Surrogate-model predictions

Task: estimate the ML-estimated r2SCAN+rVV10 result for LaRh2(100) [Fd-3m] on TbAs(100) [Fm-3m].
Answer: work of separation 2.23 J/m2